# Predictions of a model fitted to DFT for materials that may not exist (not calculations)

ML-r2SCAN shifted to the HSE06 gap gives Na$_{2}$AsS$_{3}$ (C2/m) a direct absorption coefficient at 589 nm of 0 per μm.
ML-r2SCAN shifted to the HSE06 gap predicts that Ba$_{3}$N$_{2}$ (barium nitride) (R-3c) has a direct absorption coefficient at 589 nm of 14 per μm.
ML-r2SCAN+U shifted to the HSE06 gap gives Sr$_{2}$CrSO$_{6}$ (Fm-3m) a direct absorption coefficient at 589 nm of 0 per μm.
ML-r2SCAN+rVV10 shifted to the HSE06 gap predicts that YInS3 (P21/m) has a direct absorption coefficient at 589 nm of 0 per μm.
ML-r2SCAN shifted to the HSE06 gap predicts that Rb$_{3}$SbNp$_{2}$O$_{9}$ (P-3m1) has a direct absorption coefficient at 589 nm of 0 per μm.
ML-r2SCAN+rVV10 shifted to the HSE06 gap gives C10H12N4O2SeZn (P-1) a direct absorption coefficient at 589 nm of 0 per μm.
ML-r2SCAN+U shifted to the HSE06 gap predicts that KSrReO$_{4}$ (P2$_{1}$/m) has a direct absorption coefficient at 589 nm of 0 per μm.
ML-r2SCAN shifted to the HSE06 gap gives Hf$_{3}$GeO$_{8}$ (P1) a direct absorption coefficient at 589 nm of 0 per μm.